These calculated values have been blurred a little, so none is exact

zinc-blende GaSb, He_{i} diffusion, neutral
functional: approximate r²SCAN
migration barrier in all three dimensions: 0.48 eV

bixbyite Y2O3, Sc–vacancy pair moving on the Y sublattice, -3 charge state
functional: approximate HSE
migration barrier in all three dimensions: 2.59 eV

WSe2 (P63/mmc), Zn migration by the interstitial mechanism, bulk 2H, charge 0
functional: approximate HSE
migration energy for two-dimensional diffusion in the (0 0 1) plane: 1.03 eV

BeO (P63mc), Ta migration by the interstitial mechanism, wurtzite, charge +2, unpaired electrons: 1
functional: approximate r²SCAN
migration energy for two-dimensional diffusion in the (0 0 1) plane: 1.89 eV

wurtzite GaN, Sn_{i} diffusion, +4 charge state
functional: approximate r²SCAN
remark: In r2SCAN a form with the displaced host atom further from the guest, or the host further rearranged, lies up to 0.5 eV below the lowest compact form
migration energy for two-dimensional diffusion in the (0 0 1) plane: 1.93 eV

ZnSe (F-43m), Ga migration by the vacancy mechanism, zinc-blende, on Zn's site, paired with a vacancy of Zn, charge -1
functional: approximate HSE
migration barrier in all three dimensions: 1.49 eV

4H-SiC, Mo_{i} diffusion, neutral
functional: approximate r²SCAN
remark: The lowest form's or the saddle's largest moves, in the smaller cell and then in HSE06, add up to over 0.8 Å, so HSE06's value is less sure; If the spin changes on the way, to 2 unpaired electrons, the barrier in r2SCAN could be as low as 3.34 eV
migration energy for two-dimensional diffusion in the (0 0 1) plane: 3.79 eV

rhombohedral LiTaO3, N_{i} diffusion, +3 charge state
functional: approximate HSE
migration energy for two-dimensional diffusion in the (0 0 1) plane: 1.13 eV

bcc Ta, Mn–vacancy pair moving on the Ta sublattice
functional: approximate r²SCAN
migration barrier in all three dimensions: 1.47 eV

ordered ferroelectric Hf0.5Zr0.5O2, Pt_{i} diffusion, neutral
functional: approximate r²SCAN
migration barrier E_m in the [1 0 0] direction: 1.24 eV

zircon-type HfSiO4, Mg_{i} diffusion, +2 charge state
functional: approximate r²SCAN
migration barrier E_m in the [0 0 1] direction: 0.59 eV

zinc-blende AlAs, Zn–vacancy pair moving on the Al sublattice, -4 charge state
functional: approximate r²SCAN
remark: The guest and the vacancy have formal charges of one sign, so they may repel, and be kept together only by the definition
migration barrier in all three dimensions: 1.52 eV

ZnTe (F-43m), Cu migration by the vacancy mechanism, zinc-blende, on Zn's site, paired with a vacancy of Zn, charge -3
functional: approximate r²SCAN
remark: The guest and the vacancy have formal charges of one sign, so they may repel, and be kept together only by the definition
migration barrier in all three dimensions: 1.62 eV

rutile GeO2, Zr–vacancy pair moving on the Ge sublattice, -4 charge state
functional: approximate r²SCAN
migration barrier E_m in the [1 1 0] direction: 2.81 eV

tetragonal SrTiO3, Cl–vacancy pair moving on the O sublattice, +3 charge state
functional: approximate r²SCAN
remark: The guest and the vacancy have formal charges of one sign, so they may repel, and be kept together only by the definition
migration barrier in all three dimensions: 0.21 eV

InP (F-43m), Ga migration by the vacancy mechanism, zinc-blende, on In's site, paired with a vacancy of In, charge -3
functional: approximate HSE
migration barrier in all three dimensions: 2.24 eV